Values estimated by a neural network for possibly hypothetical materials.

In$_5$Li$_3$SiSe$_2$S$_9$ [Pnma] was studied in ML-r2SCAN, where its ε$_s$ equals 12.7.
Fm-3m NaF(100) on Pa-3 FeS2(100) was studied in ML-r2SCAN+rVV10 with HSE06 band edges, where its valence band step from the substrate to the film equals -2.39 eV.
Within ML-r2SCAN+rVV10, amorphous Si$_{38}$B$_{62}$ (mass density 2.507 g cm⁻³) (remark: a learned potential made the glass) is found to have an E$_{form}$ of 0.29 eV/atom.
Within ML-HSE06, Ag$_6$Sc$_3$RbCs$_2$Br$_{18}$ [P$\bar{1}$] is found to have an estimated electronic band gap of 3.58 eV.
Within ML-r2SCAN+rVV10 with HSE06 band edges, the hexagonal tantalum disulfide (0001)/monoclinic scandium niobate (010) interface (remark: this method failed a lab check) is found to have a Schottky barrier Φ$_n$ of 3.35 eV.
the (010) rubidium hexafluorohafnate surface [Cc] was studied in an ML model of the study of adsorption in HSE06 (starting from r2SCAN's structures), where its ΔE_O* (HSE06) equals 3.42 eV.
Within ML-HSE06 on a learned potential's paths, La diffusion via vacancies in lanthanum lutetium oxide [Pnma] (ion charge: 3, path: the easiest) is found to have a migration energy barrier of 3.23 eV.
Within ML-r2SCAN, Na$_5$AgP$_2$W$_2$O$_{14}$ [Fmmm] (300 K) is found to have an isotopically pure κ$_{ph}$ of 0.93 W/m·K.